Q: What does ML-r2SCAN+rVV10 give for the (101) surface of Ca2ZrTiO6 in P4mm?
A: The specific surface energy is 1.26 J/m².

Task: estimate the ML-DFT-r2SCAN result for Pd1 Se6 Ti3 in R-3.
Answer: estimated band gap 0.00 eV

Task: estimate the ML-DFT-r2SCAN result for Br3 C1 K4 N1 O1 in I-4m2 (remark: without LO-TO splitting).
Answer: highest phonon wavenumber at q = 0 (without LO–TO splitting) 2099 cm-1

Task: estimate the ML-r2SCAN+rVV10 result for non-crystalline Hf–Lu–Zr–O (24 at.% Hf, 5.8 at.% Lu, 4.5 at.% Zr and 65.7 at.% O) (remark: a learned potential made the glass).
Answer: ΔE_form -3.74 eV/atom

Q: What does ML-DFT-r2SCAN give for GdNiZn in P4mm?
A: The plasma energy is 3.94 eV.

Q: What does ML-r2SCAN+rVV10 give for amorphous W58Ti24Mo18 oxide (remark: a learned potential made the glass)?
A: The mass density (ρ) is 4.98 g cm⁻³.

Q: What does ML-r2SCAN+U give for Ag1 Mg1 O4 Ta1 in Imma?
A: The conduction-band effective mass is 0.61 m₀.

Task: estimate the ML-DFT-HSE06 result for Ag1 Ce1 F6 Fr1 Rb1 in Pmmm.
Answer: estimated band gap 3.37 eV

Q: What does ML-DFT-HSE06 give for As1 La1 O4 (110) in I41/amd (from the bulk band edges)?
A: The valence band maximum below the vacuum level is 8.69 eV.

Q: What does ML-r2SCAN with HSE06's shift give for amorphous Si59La36Ge5 oxide (remark: a learned potential made the glass; this method failed a lab check)?
A: The estimated Tauc-plot optical bandgap is 6.40 eV.

Task: estimate the ML-r2SCAN with HSE06 band edges result for a Br(S) center in S3 Sr1 in P-421m (at the chemical potential limit most favorable to the defect) (remark: further charges may be stable).
Answer: ΔHf (EF = E_VBM + Eg/2) 1.27 eV

Task: estimate the ML-r2SCAN+U+rVV10 result for SrMnRb2Cl6 in R-3.
Answer: conduction-band effective mass 3.6 m₀

Task: estimate the ML-DFT-HSE06 result for Cs3 O12 S3 Y1 in Cc.
Answer: estimated band gap 7.16 eV

Q: What does ML-DFT-HSE06 give for Cu1 La4 Te3 in Cmmm?
A: The estimated band gap is 0.00 eV.

Q: What does ML-r2SCAN+rVV10, quasi-harmonic to first order give for Ag2 Mg1 S4 Si1 in Pmn21?
A: The αV/3 at 300 K (r2SCAN) is 6.8 ×10⁻⁶ K⁻¹.

Q: What does ML-r2SCAN+rVV10 give for Cu3Au (111)/single-layer SnSe?
A: The unrelaxed interfacial cleavage energy is 1.01 J/m².

Task: estimate the ML-r2SCAN with HSE06 band edges result for a Cl(O) center in O2 Te1 in P212121 (remark: further charges may be stable).
Answer: ε(+1/0) − Ev 2.93 eV

Task: estimate the ML-DFT-r2SCAN result for As1 S1 (210) in Fm-3m.
Answer: r2SCAN-calculated hydrogen adsorption energy ΔE_H -0.01 eV

Q: What does ML-DFT-r2SCAN give for Cu2 Ge7 La7 Pd8 in Pnma?
A: The electron-phonon resistivity at 300 K is 114 uOhm cm.

Q: What does ML-DFT-r2SCAN give for C3 Sb2 Ta1 Ti3 (10-1) in P21/m?
A: The specific surface energy is 0.54 J/m².

Q: What does ML-DFT-r2SCAN give for Br2 Zn1 (111) in Fd-3m?
A: The specific surface energy is 0.10 J/m².

Task: estimate the ML-DFT-r2SCAN result for a LaSi gate on SiO2 (remark: a learned potential made the glass).
Answer: work of separation with slabs frozen at the interface geometry 2.03 J/m²

Q: What does ML-DFT-r2SCAN give for a-FeTaSi (atomic ratio Fe:Ta:Si = 66:17:17) (remark: a learned potential made the glass; the modulus is about 15% above a fully relaxed glass's)?
A: The Young's modulus (Y) is 162 GPa.

Q: What does ML-DFT-r2SCAN give for amorphous SiO2/HfO2 with an oxide layer of 75% Zr and 25% Po (remark: a learned potential made the glass; this method failed a lab check; the HfO2 is largely crystalline)?
A: The ΔVT is -0.532 V.

Task: estimate the ML-r2SCAN with HSE06 band edges result for a Sn(Be) center in Be3 S2 Te1 in Cc (at the chemical potential limit most favorable to the defect) (remark: further charges may be stable).
Answer: ΔHf (EF = E_VBM + Eg/2) 2.49 eV

Q: What does ML-DFT-r2SCAN give for Cu3 Y2 Zn1 (11-1) in Cm?
A: The specific surface energy is 1.22 J/m².

Q: What does ML-DFT-r2SCAN give for a dilute solid solution of phosphorus in Mn in P63/mmc?
A: The E_sol relative to the pure solute element is -0.79 eV.

Q: What does ML-DFT-r2SCAN give for gordonite (MgAl2(PO4)2(OH)2·8H2O)?
A: The static dielectric constant is 5.70.

Q: What does ML-r2SCAN+rVV10 give for a dilute solid solution of silicon in C in P63/mmc?
A: The E_sol relative to the pure solute element is 4.62 eV.

Q: What does ML-r2SCAN+rVV10 give for Ga1 S3 Sb1 (100) in Pnma?
A: The specific surface energy is 0.25 J/m².

Q: What does ML-DFT-r2SCAN give for ordered Mg0.4Cd0.6SnAsP (010) in Cc (from the bulk band edges)?
A: The valence band maximum below the vacuum level is 5.21 eV.

Q: What does ML-DFT-HSE06 give for Cs3 Gd3 O8 Pu1 in R-3m?
A: The estimated band gap is 3.07 eV.